Estimates from a network trained on simulations for materials that may not exist.

With ML-r2SCAN+rVV10, we obtain for Rh(111)/1L-Bi2Se3 a work of adhesion W_adh for rigid separation of 1.67 J/m2.
Calculations on NiSi2(111)/1L-SnSe2 with ML-r2SCAN+rVV10 yield a work of adhesion W_adh for rigid separation of 0.91 J/m2.
Calculations on Nb2CS2/1L-WSi2N4 with ML-r2SCAN+rVV10 yield a work of adhesion W_adh for rigid separation of 0.34 J/m2.
Calculations on Sb(01-12)/1L-PtSe2 with ML-r2SCAN+rVV10 yield a work of adhesion W_adh for rigid separation of 0.39 J/m2.